Machine-learning estimates for materials that may not exist (not simulated directly).

Formula & Space group & Case & Theory & Remark & (0/−) CTL below the CBM [eV] \\
\hline
monoclinic ScSbSe$_3$ & P2$_1$/m & C substituting for Sb ($\mathrm{C_{Sb}}$) & ML-r2SCAN+rVV10 with HSE06 band edges & further charges may be stable & 1.0 \\
orthorhombic GeSe & Pnma & Ga substituting for Ge ($\mathrm{Ga_{Ge}}$) & ML-hybrid DFT (HSE06) & further charges may be stable & 0.8 \\
cubic ScB$_7$As$_8$ & F$\bar{4}$3m & Be substituting for B ($\mathrm{Be_{B}}$) & ML-hybrid DFT (HSE06) & further charges may be stable & 1.4 \\
orthorhombic Ge$_5$Te$_6$As$_4$ & Pmn2$_1$ & Ga substituting for Ge ($\mathrm{Ga_{Ge}}$) & ML-DD-RSH-CAM & further charges may be stable & 0.8 \\
SiS2 & P21/c & Si on S's site & ML-hybrid DFT (HSE06) & further charges may be stable & 1.1 \\
orthorhombic BeGeAsP & I2$_1$2$_1$2$_1$ & missing As atom ($\mathrm{v_{As}}$) & ML-hybrid DFT (HSE06) & further charges may be stable & 0.6 \\
YIn7SbTe10Se3 & R3 & Mg on Se's site & ML-hybrid DFT (HSE06) & further charges may be stable & 0.3 \\
orthorhombic Cu$_2$SiSeS$_2$ & Imm2 & Ga substituting for Si ($\mathrm{Ga_{Si}}$) & ML-r2SCAN with HSE06 band edges & further charges may be stable & 1.2 \\